C on N's site in Sc3AlN4 (Cmc21) was studied in ML-HSE06 (remark: further charges may be stable), where its (0/-) charge transition level above the VBM equals 0.8 eV.

Within ML-r2SCAN+rVV10 with HSE06 band edges, a Te_Mg center in Mg₅SeTe₄ (R3m, no. 160) (remark: further charges may be stable) is found to have a (0/-) charge transition level above the VBM of 1.8 eV.

Within ML-DD-RSH-CAM, Pb on Bi's site in BiSb3O9 (P21/m) (remark: further charges may be stable) is found to have a (0/-) charge transition level above the VBM of 1.6 eV.

A N_O center in Ga₃AlO₆ (gallium aluminum oxide) (R3̄, no. 148) was studied in ML-r2SCAN with HSE06 band edges (remark: further charges may be stable), where its (0/-) charge transition level above the VBM equals 2.3 eV.